Approximate values from a learned model (not simulated directly):

[ML-DFT (r2SCAN)] K3BrO4 (Pnma), (011) surface: ionization potential = 4.29 eV
[ML-DFT (r2SCAN)] Mg4Zr27Ti3In2 (P-1, triclinic): plasma frequency = 1.63 eV
[ML-DFT (r2SCAN)] La2MgPd3Sb4 (P-4m2, tetragonal): plasma frequency = 3.11 eV
[ML-r2SCAN+rVV10] Tl(0001)–Ti-terminated Ti2SnC(0001) interface (remark: this method failed a lab check): work of separation = 2.46 J/m²